# Learned estimates of DFT results for real and hypothetical materials

Sc3TiAs4 [Cmmm] by ML-r2SCAN → formation energy -1.44 eV per atom
Bi2Ga3P3S3 [Pmm2] by ML-HSE06 → formation energy -0.41 eV per atom